Estimated by a model fitted to DFT

formula & symmetry & system & theory & result \\
\hline
2H-WS2 & P63/mmc, No. 194 & S_{i}–Cu_{W} center & surrogate DFT-HSE06 & binding energy of the complex (p-type limit, EF = Ev, > 0 is attractive) 0.93 eV \\
ZnO (zinc oxide) & - & Zn_{O}–Lu_{Zn} center & estimated DFT-HSE06 & binding energy of the complex ((Lu_{Zn}–Zn_{O})^• formed from Lu_{Zn}^• + Zn_{O}^×, > 0 is attractive) 0.36 eV \\
antiferrodistortive SrTiO3 & - & In_{Ti}–Cl_{O} center & surrogate DFT-HSE06 & binding energy of the complex ((Cl_{O}–In_{Ti})^• formed from Cl_{O}^• + In_{Ti}′ + h⁺, > 0 is attractive) 0.18 eV \\
AlN (aluminum nitride) & - & La_{Al}–Ag_{Al} center & surrogate DFT-HSE06 & binding energy of the complex (neutral defects, > 0 is attractive) 0.49 eV \\
ordered Hf0.5Zr0.5O2 & Pc, No. 7 & La_{Hf}–B_{Hf} center, ordered alloy & ML-predicted DFT-HSE06 & binding energy of the complex ((B_{Hf}–La_{Hf})^× formed from B_{Hf}^× + La_{Hf}^×, > 0 is attractive) 1.6 eV \\
2H-WSe2 & P63/mmc, No. 194 & V_{W}–Mg_{W} center & ML-predicted DFT-HSE06 & binding energy of the complex (neutral defects, > 0 is attractive) 1.98 eV \\
alpha-quartz SiO2 & P3221, No. 154 & Sc_{Si}–As_{Si} center & estimated DFT-HSE06 & binding energy of the complex ((As_{Si}–Sc_{Si})^• formed from As_{Si}^• + Sc_{Si}^×, > 0 is attractive) 0.58 eV \\
CuAu-I ordered InGaAs2 & P-4m2 & Cd on Ga's site next to a vacancy of In, an ordered alloy & surrogate DFT-HSE06 & binding energy of the complex ((Cd_{Ga}–V_{In})′′ formed from Cd_{Ga}′ + V_{In}′, > 0 is attractive) 0.06 eV \\
wurtzite BeO & P63mc, No. 186 & N_{i}–Na_{Be} center & ML-estimated DFT-HSE06 & binding energy of the complex ((Na_{Be}–N_{i})^× formed from Na_{Be}′ + N_{i}^•, > 0 is attractive) 1.58 eV \\
C & Fd-3m, No. 227 & O_{C}–Ga_{C} center & estimated DFT-HSE06 & binding energy of the complex ((Ga_{C}–O_{C})′′ formed from Ga_{C}′ + O_{C}′, > 0 is attractive) 2.52 eV \\
cubic In2O3 & - & Cu_{i}–V_{In} center & ML-DFT-HSE06 & binding energy of the complex (EF = Ev + Eg/2, > 0 is attractive) 2.35 eV \\
baddeleyite-type HfO2 & - & N_{i}–Sn_{Hf} center & ML-DFT-HSE06 & binding energy of the complex ((Sn_{Hf}–N_{i})′′′′′ formed from Sn_{Hf}′′ + N_{i}′′′, > 0 is attractive) -0.76 eV \\
rutile GeO2 & P42/mnm & Ga on Ge's site next to S on O's site & ML-estimated DFT-HSE06 & binding energy of the complex (n-type limit, EF = Ec, > 0 is attractive) 0.11 eV \\
hexagonal La2O3 & P-3m1, No. 164 & Y_{La}–Sc_{La} center & ML-predicted DFT-HSE06 & binding energy of the complex ((Sc_{La}–Y_{La})^× formed from Sc_{La}^× + Y_{La}^×, > 0 is attractive) 0.14 eV \\
zinc-blende Si0.5Ge0.5 & F-43m, No. 216 & Ni_{i}–Be_{i} center, ordered alloy & estimated DFT-HSE06 & binding energy of the complex ((Be_{i}–Ni_{i})^•• formed from Be_{i}^•• + Ni_{i}^×, > 0 is attractive) 0.21 eV \\
β-Si3N4 & - & Y_{Si}–P_{N} center & estimated DFT-HSE06 & binding energy of the complex ((P_{N}–Y_{Si})^× formed from P_{N}^• + Y_{Si}′, > 0 is attractive) 1.12 eV \\
GaAs (gallium arsenide) & - & Fe_{i}–Hf_{Ga} center & estimated DFT-HSE06 & binding energy of the complex (neutral defects, > 0 is attractive) 0.16 eV \\
rutile (TiO2) & - & N_{i}–C_{Ti} center & surrogate DFT-HSE06 & binding energy of the complex ((C_{Ti}–N_{i})^•••• formed from C_{Ti}^× + N_{i}^••••, > 0 is attractive) 2.13 eV \\
2H-MoS2 & P63/mmc & O on S's site next to interstitial Cu & ML-estimated DFT-HSE06 & binding energy of the complex (neutral defects, > 0 is attractive) 0.23 eV \\
rhombohedral LaAlO3 & R-3c & Ga on La's site next to In on Al's site & ML-estimated DFT-HSE06 & binding energy of the complex (neutral defects, > 0 is attractive) 0.28 eV \\
zircon (ZrSiO4) & - & Na_{Zr}–C_{Si} center & ML-estimated DFT-HSE06 & binding energy of the complex ((C_{Si}–Na_{Zr})′′ formed from C_{Si}^× + Na_{Zr}′′, > 0 is attractive) 1.09 eV \\
monoclinic ZrO2 & - & O_{i}–C_{i} center & ML-DFT-HSE06 & binding energy of the complex ((C_{i}–O_{i})^•• formed from C_{i}^•••• + O_{i}′′, > 0 is attractive) 2.7 eV \\
3C-SiC & F-43m, No. 216 & O_{C}–Lu_{C} center & ML-DFT-HSE06 & binding energy of the complex ((Lu_{C}–O_{C})′ formed from Lu_{C}′ + O_{C}^×, > 0 is attractive) 1.81 eV \\
romarchite (SnO) & - & V_{Sn}–Te_{O} center & ML-estimated DFT-HSE06 & binding energy of the complex ((Te_{O}–V_{Sn})^× formed from Te_{O}^× + V_{Sn}′′ + 2 h⁺, > 0 is attractive) 2.03 eV \\
zinc-blende ZnS & F-43m, No. 216 & Li_{i}–Li_{i} center & surrogate DFT-HSE06 & binding energy of the complex ((Li_{i}–Li_{i})^•• formed from Li_{i}^• + Li_{i}^•, > 0 is attractive) -0.29 eV \\
cubic Y2O3 & - & Cu_{i}–Fe_{Y} center & surrogate DFT-HSE06 & binding energy of the complex (EF = Ev + Eg/2, > 0 is attractive) 0.8 eV \\
h-BN & - & Sr_{B}–Ge_{B} center & surrogate DFT-HSE06 & binding energy of the complex (p-type limit, EF = Ev, > 0 is attractive) 0.13 eV \\
wurtzite GaN & P63mc & Mg on Ga's site next to interstitial O & ML-estimated DFT-HSE06 & binding energy of the complex ((Mg_{Ga}–O_{i})^• formed from Mg_{Ga}^× + O_{i}^•, > 0 is attractive) 1.3 eV \\
Si2N2O & Cmc21, No. 36 & P_{Si}–Ge_{Si} center & estimated DFT-HSE06 & binding energy of the complex (neutral defects, > 0 is attractive) 0.67 eV \\
α-Al2O3 & R-3c & interstitial Cu next to interstitial O & ML-estimated DFT-HSE06 & binding energy of the complex (neutral defects, > 0 is attractive) 4.56 eV \\
MgO & Fm-3m & Ag on Mg's site next to Ga on Mg's site & ML-estimated DFT-HSE06 & binding energy of the complex (EF = Ev + Eg/2, > 0 is attractive) 0.5 eV \\
β-Ga2O3 & C2/m, No. 12 & V_{Ga}–K_{Ga} center & ML-DFT-HSE06 & binding energy of the complex (EF = Ev + Eg/2, > 0 is attractive) 1.39 eV \\